Machine-learning estimates, not calculations

trigonal Co2AlSi2(11-20) covered by cubic HfRu(110) was studied in ML-estimated r2SCAN+rVV10, where its ideal work of separation equals 4.3 J m-2.
cubic CoSi(110) covered by GdFeO3-type SrRuO3(100) was studied in ML-estimated r2SCAN+rVV10, where its ideal work of separation equals 2.24 J m-2.
body-centered cubic Li(100) covered by MgCu2-type ScNi2(100) was studied in ML-estimated r2SCAN+rVV10, where its ideal work of separation equals 2.18 J m-2.
tetragonal YB4(001) covered by cubic ScS(100) was studied in ML-estimated r2SCAN+rVV10, where its ideal work of separation equals 3.14 J m-2.
orthorhombic InI(010) covered by orthorhombic CsCuO(010) was studied in ML-estimated r2SCAN+rVV10, where its ideal work of separation equals 0.48 J m-2.
Within ML-estimated r2SCAN+rVV10, body-centered cubic Li(110) covered by MgCu2-type ScNi2(111) is found to have an ideal work of separation of 2.17 J m-2.
CsCl-type VTc(100) covered by hexagonal V2AlC(0001) was studied in ML-estimated r2SCAN+rVV10, where its ideal work of separation equals 5.42 J m-2.
Within ML-estimated r2SCAN+rVV10, MgCu2-type ZrW2(100) covered by cubic ZrC(100) is found to have an ideal work of separation of 3.7 J m-2.
Within ML-estimated r2SCAN+rVV10, Pd(111)/KCl(001) (rock salt structure) (remark: this method failed a lab check: a work of adhesion's change between two substrates) is found to have an ideal work of separation of 0.53 J m-2.
Within ML-estimated r2SCAN+rVV10, CuAu-I-type MnPt(110) covered by α-Co2Si(001) is found to have an ideal work of separation of 3.7 J m-2.
Within ML-estimated r2SCAN+rVV10, CuAu(101)/KTaO3(110) (cubic perovskite structure) (remark: this method failed a lab check: a work of adhesion's change between two substrates) is found to have an ideal work of separation of 0.72 J m-2.
hexagonal NdGa2(0001) covered by rhombohedral Bi4Se3(0001) was studied in ML-estimated r2SCAN+rVV10, where its ideal work of separation equals 2.38 J m-2.